Crystal & Symmetry & Case & Method & Remark & Result \\
\hline
Sc2C & Pnnm & neutral Sc vacancy, Sc-rich & ML-r2SCAN & - & ΔE_f 3.77 eV \\
GaAs₀.₁₂₅P₀.₄₃₇₅Sb₀.₄₃₇₅–GaPSb (Sb fraction 0.25) heterointerface, (110) orientation, at the in-plane lattice constant of Zn₀.₅₆₂₅Cd₀.₄₃₇₅Se & - & - & ML-HSE06 + SOC & this method failed a lab check & E_c(GaP₀.₇₅Sb₀.₂₅) - E_c(GaAs₀.₁₂₅P₀.₄₃₇₅Sb₀.₄₃₇₅) -0.12 eV \\